Estimates from a network trained on simulations for materials that may not exist (not calculations).

[ML-HSE06 + SOC] InxGa1−xAs (x = 0.3125)–InxGa1−xP (x = 0.3125) heterointerface, coherently strained to (001)-oriented InP: estimated second layer's gap = 1.24 eV
[ML-DFT-r2SCAN] CuNi4 (space group I-42m, no. 121): daylight through a 10 nm film = 22.5 %